Output of a DFT surrogate for materials that may not exist

Within ML-r²SCAN+rVV10, the calcium(111)–C49-structured titanium disilicide (010) interface (remark: this method failed a lab check) is found to have an interface separation energy of 2.06 J m-2.